Estimates, from a fitted model

# ML-estimated E_g [eV]; ML-estimated bulk modulus [GPa]
Bi3Ni3P5Cl6O17: 3.49, 51
GeAsH4CO4F: 4.86, 19.2
AlScSe4Sr: 2.44, 39.8
Ba1.98Cd0.02Al6S11: 4.33, 37.5
CeAsS4F0.9Cl0.1 (Pnma, no. 62): 2.04, 32.0
SrGa2Se4: 2.93, 34.5
Lu0.35Nd0.65FeO4: 1.15, 138
InAgGeSe4: 1.69, 33.8